Neural-network predictions for known or invented materials (not simulated directly):

At the ML-r2SCAN shifted to the HSE06 gap level, MoPaPbO₆ (space group P-31c) shows a direct contribution to the absorption coefficient at 589 nm of 3.2 per μm.
According to ML-r2SCAN+rVV10 shifted to the HSE06 gap, C10H17OTi (space group P1) has a direct contribution to the absorption coefficient at 589 nm of 0.0 per μm.
According to ML-r2SCAN+rVV10 shifted to the HSE06 gap, C₆H₁₄N₂ (space group P2₁/c) has a direct contribution to the absorption coefficient at 589 nm of 0.0 per μm.
At the ML-r2SCAN+rVV10 shifted to the HSE06 gap level, KInAg3As2F13 (space group R3) shows a direct contribution to the absorption coefficient at 589 nm of 0.0 per μm.
According to ML-r2SCAN+rVV10 shifted to the HSE06 gap, Pt₂K₄I₃BrCl₈ (space group Pmc2₁) has a direct contribution to the absorption coefficient at 589 nm of 0.4 per μm.
At the ML-r2SCAN+rVV10 shifted to the HSE06 gap level, MgBa₂PAs (space group Cmc2₁) shows a direct contribution to the absorption coefficient at 589 nm of 4.3 per μm.
At the ML-r2SCAN shifted to the HSE06 gap level, PrLi₂Rb₃K₅F₁₃ (space group P2) shows a direct contribution to the absorption coefficient at 589 nm of 0.0 per μm.
At the ML-r2SCAN+rVV10 shifted to the HSE06 gap level, Ca₃Sr₂As₄ (space group P2₁/c) shows a direct contribution to the absorption coefficient at 589 nm of 6.4 per μm.